junction between Ga₀.₅In₀.₅As and In₀.₁₂₅Al₀.₈₁₂₅Ga₀.₀₆₂₅As (substrate: InP(001)); ML-HSE06+SOC (remark: this method failed a lab check); valence band offset ΔEv (positive if lower in In₀.₁₂₅Al₀.₈₁₂₅Ga₀.₀₆₂₅As) 0.32 eV
junction between PbHf₀.₇₅Zr₀.₂₅O₃ and SrHf₀.₂₅Zr₀.₇₅O₃ (substrate: Ca₀.₅Pb₀.₅HfO₃(001)); an ML model of a dielectric-dependent hybrid+SOC (remark: this method failed a lab check); conduction band offset ΔEc (positive if lower in PbZr₀.₂₅Hf₀.₇₅O₃) 1.48 eV
AuAlSe₂ [I4̄2d, No. 122], neutral missing Au atom, at the Au-rich extreme; ML-DFT (PBEsol); E_f 0.12 eV
Hf₃MnCo₂(110) slab [P4/mmm, No. 123]; ML-r2SCAN+rVV10; electron work function 4.34 eV
Cu3Au(111) on BaO(001) (rock salt structure); ML-r2SCAN+rVV10 with HSE06 band edges; n-type Schottky barrier height 1.80 eV
CuGa2 on Si(001); ML-r2SCAN with HSE06 band edges (remark: this method failed a lab check); n-type Schottky barrier height 0.60 eV
Ca₃Ni₄B₄C₃ [I4/mmm, No. 139]; ML-r2SCAN meta-GGA (remark: without LO-TO splitting); top zone-centre optical mode 1376 cm⁻¹
RhZn₃As₃ [Pca2₁, No. 29]; ML-r2SCAN meta-GGA; B0 88 GPa
TaV₂N [C2/m, No. 12]; ML-r2SCAN meta-GGA; B0 249 GPa
amorphous Nb70Hf30 oxide; ML-r2SCAN with HSE06's shift (remark: a learned potential made the glass; this method failed a lab check); estimated Tauc bandgap Eg 4.25 eV
amorphous Y54Al25Sb12Ta9 oxide; an ML model of a learned potential; dens. 4.95 g/cm³
PaO(AsO₄) [C2/c, No. 15]; ML-r2SCAN meta-GGA; B0 62 GPa
Mg₃ScCd₅Sb₉ [P1, No. 1]; ML-HSE06 hybrid DFT; estimated VBM–CBM gap 0.72 eV
junction between β-Ga₁.₅In₀.₅O₃ and β-Ga₁.₇₅In₀.₂₅O₃ (substrate: β-Al₀.₂₅Ga₁.₇₅O₃(010)); an ML model of a dielectric-dependent hybrid+SOC (remark: this method failed a lab check); conduction band offset ΔEc (positive if lower in β-In₀.₅Ga₁.₅O₃) 0.28 eV
triclinic HfZrO₄(101) [baddeleyite (-101)] with a hexagonal Hf(0001) overlayer; ML-r2SCAN+rVV10 with HSE06 band edges (remark: this method failed a lab check); n-type Schottky barrier height 0.81 eV
Tb₂Pd₂Sr [P4/mbm, No. 127], strontium–palladium anti-site defect pair, charge: 0; ML-r2SCAN meta-GGA; formation energy of a close antisite pair 2.42 eV
Fr₄RbHCl₂ [P2/m, No. 10]; ML-r2SCAN+rVV10; average electron effective mass 0.42 m0
glassy Sn–Ge–In–O (15 at.% Sn, 10.5 at.% Ge, 9.4 at.% In and 65.1 at.% O); ML-r2SCAN+rVV10 (remark: a learned potential made the glass); formation energy per atom (E_form) -1.74 eV/atom
Sr₃GeO [Pnma, No. 62]; ML-r2SCAN and r2SCAN+rVV10; static dielectric constant 25.6
orthorhombic NaAlF₄(010) with a monoclinic MoO₂(010) overlayer; ML-r2SCAN+rVV10 with HSE06 band edges (remark: this method failed a lab check); n-type Schottky barrier height 5.38 eV
monolayer ZrNCl on W(110); ML-r2SCAN+rVV10; unrelaxed work of adhesion 0.42 J/m²
crystalline Mo₃TaOs₄ gate electrode on a-Al₂O₃, with 4.5 O/nm² at the interface; ML-r2SCAN meta-GGA (remark: a learned potential made the glass; this method failed a lab check); effective work function 4.84 eV
Ba₃Mo₂S₉ [C2/c, No. 15]; ML-HSE06 hybrid DFT (remark: without LO-TO splitting); top zone-centre optical mode 498 cm⁻¹
Ba2GeO3 [P21/m]; ML-r2SCAN meta-GGA; optical dielectric constant 4.26
Co₃Si₅(101̄10) slab [R3̄m, No. 166]; ML-r2SCAN meta-GGA; electron work function 4.99 eV
Mg4AgGa3 [Pmma], neutral Mg vacancy, Mg-rich; ML-r2SCAN meta-GGA; E_f 0.39 eV
In₃W₄N₈(0001) slab [P6₃/mmc, No. 194]; ML-r2SCAN meta-GGA; electron work function 3.84 eV
Sc₁₅Tl₄Sn₇Bi₇ [P4/mbm, No. 127]; ML-r2SCAN meta-GGA; E_f -0.62 eV/atom
K₂CaH₄ [I4/mmm, No. 139]; ML-HSE06 hybrid DFT; estimated VBM–CBM gap 4.61 eV
Ti2Ge3 [Cmcm], (101) surface; ML-r2SCAN meta-GGA; specific surface energy 1.17 J/m²
junction between Si₀.₅₃₁₂₅Ge₀.₃₇₅Sn₀.₀₉₃₇₅ and Si (substrate: GaAs(001)); ML-HSE06+SOC (remark: this method failed a lab check); conduction band offset ΔEc (positive if lower in Si₀.₅₃₁₂₅Ge₀.₃₇₅Sn₀.₀₉₃₇₅) -0.51 eV
Lu₃Si gate electrode on a-HfSiO₄; ML-r2SCAN meta-GGA (remark: a learned potential made the glass; this method failed a lab check); effective work function 3.68 eV